Surrogate-model predictions

[ML-r2SCAN+rVV10] V3Sn(100) (Pm-3n) on Sr2GeSe4(010) (Ama2) (remark: this method failed a lab check: work of separation): ideal work of separation = 1.6 J m⁻²
[ML-r2SCAN+rVV10] HfC(110) with a Cr(110) overlayer (remark: this method has passed no lab check, and failed one on pairs that react): ideal work of separation = 4.8 J m⁻²
[ML-r2SCAN+rVV10] Cr2AlC(0001) (P6_3/mmc) on BiI3(01-12) (R-3) (remark: this method failed a lab check: work of separation): ideal work of separation = 2.1 J m⁻²
[ML-r2SCAN+rVV10] P4/mmm MnPt(110) on Pnma PtSi(101): ideal work of separation = 3.4 J m⁻²